Machine-learning estimates, not calculations

Calculations on a film of Re(0001) on Mo-terminated SrMoO₃(001) with ML-r²SCAN+rVV10 (remark: this method has passed no lab check, and failed one on pairs that react) yield a work of separation of 2.83 J/m².
Calculations on Pm-3m MgAu(111) on Im-3m W(100) with ML-r²SCAN+rVV10 yield a work of separation of 3.27 J/m².
With ML-r²SCAN+rVV10, we obtain for orthorhombic ZrSi(001)/rhombohedral LiCoO₂(0001) (remark: this method failed a lab check: work of separation) a work of separation of 1.03 J/m².
Calculations on C40 NbGe₂(0001)/orthorhombic Ca₂Ge(100) with ML-r²SCAN+rVV10 (remark: this method failed a lab check: work of separation) yield a work of separation of 1.52 J/m².
Calculations on orthorhombic PdSi(011)/tetragonal K₂HgO₂(110) with ML-r²SCAN+rVV10 (remark: this method failed a lab check: work of separation) yield a work of separation of 2.08 J/m².
Calculations on hexagonal Hf₅Si₃(10-10)/orthorhombic P(010) with ML-r²SCAN+rVV10 (remark: this method failed a lab check: work of separation) yield a work of separation of 3.05 J/m².
With ML-r²SCAN+rVV10, we obtain for cubic Yb(110)/hexagonal Re(10-10) a work of separation of 2.74 J/m².
With ML-r²SCAN+rVV10, we obtain for a film of CuPd(110) on NbSi₂(11−21) (remark: this method has passed no lab check, and failed one on pairs that react) a work of separation of 3.71 J/m².